To the reader: each result here is what a machine-learned model estimates the named functional would give, not a calculation or measurement. Some random noise has been added.

Our surrogate r2SCAN estimate of the impurity-modified work of separation for the Nb(110)-on-ζ-Fe2N-type V2C(111) interface carrying H at an areal density of 6.7 nm^-2 (remark: not checked against measurements) is about 3.52 J/m2.
Question: For Al(001) on rhenium diboride-type ReB2(10-10) with C at 1/2 monolayer coverage where the two meet (remark: this method has passed no lab check, and failed one on pairs that react), what is the relaxed work of separation in surrogate r2SCAN+rVV10? Answer: 3.4 J/m2.
Note on the Sn(100)/Ti-ended Ti5Si3(0001) (Mn5Si3 structure) junction incorporating F impurities at 3.5e14 cm⁻² (remark: not checked against measurements): relaxed separation work (lower of the values for leaving the impurity on the film or on the substrate) with surrogate r2SCAN is 1.0 J/m².
The surrogate r2SCAN+rVV10 functional places the film-substrate work of separation (including relaxation, with the impurity remaining on the surface where it is more stable) for TiN(001) in contact with LaPO4(010) (monazite structure) across an interface containing B impurities at 7.0e14 cm⁻² (remark: this method failed a lab check: a work of adhesion's change between two substrates) at 0.8 J/m².
Estimated relaxed work of adhesion for TiN(001) bonded to Ti-ended Ti3SiC2(0001) (312 MAX structure) with 7.2e14 C atoms per square centimetre in between (remark: not checked against measurements) (surrogate r2SCAN): 1.53 J/m2.
